- a-SiAsSe (atomic ratio Si:As:Se = 36:4:60): ML-r²SCAN+rVV10 (remark: a learned potential made the glass) density 3.25 g/cm^3
- monoclinic MgGa4Te7 (space group C2, monoclinic): ML-HSEsol optical dielectric constant 8.1
- tetragonal NaNb8In (space group P4mm, tetragonal), (103) surface plane: ML-r²SCAN+rVV10 surface energy per unit area 1.84 J/m2
- orthorhombic Zr4AlN3 (space group Cmcm, orthorhombic): ML-r²SCAN+rVV10 shear modulus μ 126 GPa
- crystalline WAlC2 on amorphous Al2O3 with 4.5 O/nm² between them: ML-r2SCAN meta-GGA (remark: a learned potential made the glass; this method failed a lab check) effective work function 4.10 eV
- hexagonal Co3ScTe2 (space group P63/mmc, hexagonal): ML-r2SCAN meta-GGA intraband plasma energy at the r2SCAN level 2.50 eV
- MoS2(0001) [P63/mmc]/AlInP2(100) [P-4m2] [zincblende (110)] interface: ML-r²SCAN+rVV10 with HSE06 band edges valence-band edge of MoS2 above that of AlInP2 0.12 eV
- rhombohedral Y2MgCu16 (space group R3m, rhombohedral): ML-r2SCAN meta-GGA shear modulus μ 45.3 GPa
- rhombohedral AlF3 (space group R-3c, rhombohedral), (01-12) surface plane, from the bulk band edges: ML-HSE06 hybrid DFT valence band maximum below the vacuum level 12.06 eV
- amorphous Hf0.6Ge0.4O2 on GaN: ML-r²SCAN with hybrid band edges (remark: a learned potential made the glass; this method failed a lab check) conduction band discontinuity (Hf0.6Ge0.4O2 relative to GaN) 1.71 eV
- monolayer WSi2N4/Ni(111) interface: ML-r²SCAN+rVV10 with HSE06 band edges (remark: this method failed a lab check) n-type Schottky barrier 0.78 eV
- LaTi2Ge4Pd16Rh (space group P4/mmm): ML-r2SCAN meta-GGA shear modulus μ 60 GPa
- tetragonal YPd8Sb4 (space group I4/mmm, tetragonal): ML-r2SCAN meta-GGA intraband plasma frequency 3.72 eV
- monoclinic Y2Co2Sn (space group C2/c, monoclinic), (100) surface plane: ML-r2SCAN meta-GGA electron work function 3.03 eV
- Fe(110) on Sr-ended SrHfO3(010) (orthorhombic perovskite structure): ML-r²SCAN+rVV10 with HSE06 band edges n-type Schottky barrier 1.94 eV
- cubic SrSe (space group Fm-3m, cubic), V_Sr migration, ion charge: 2, path: the easiest: ML-HSE06 on a learned potential's paths migration barrier Em 1.80 eV
- tetragonal Zn2SnSiN4 (space group I-42m, tetragonal), (102) surface plane: ML-r2SCAN meta-GGA valence band maximum below the vacuum level 5.34 eV
- CuZn(110) on TaSi2(10−11) (C40 structure): ML-r²SCAN+rVV10 (remark: this method failed a lab check) interfacial work of separation 2.82 J/m2
- HoS(100) [Fm-3m] contact on C(111) [Fd-3m]: ML-r²SCAN+rVV10 with HSE06 band edges (remark: this method failed a lab check; 4f levels left out) n-type Schottky barrier 4.19 eV
- C2/m ZnV2O6(10-1) on F-43m GaAs(100): ML-r²SCAN+rVV10 with HSE06 band edges valence-band edge of ZnV2O6 above that of GaAs -3.07 eV
- a-SiC:H (80 at.% Si, 6 at.% C and 14 at.% H, mass density 2.404 g cm⁻³): ML-r²SCAN+rVV10 (remark: a learned potential made the glass) energy of formation ΔEf 0.25 eV per atom
- monoclinic Y4Mg3Rh2 (space group P2/m, monoclinic), (101) surface plane: ML-r²SCAN+rVV10 electron work function 3.29 eV
- a-PtCN (atomic ratio Pt:C:N = 16:69:15, mass density 3.108 g cm⁻³): ML-r²SCAN+rVV10 (remark: a learned potential made the glass) tensile modulus 512 GPa
- orthorhombic Hf2N3 (space group Pnma, orthorhombic): ML-HSE06 hybrid DFT estimated Eg 0.00 eV